{"formula": "monoclinic CrSO6", "sg": "P21", "xc": "ML-r2SCAN+rVV10", "estimated band-gap energy [eV]": 1.99}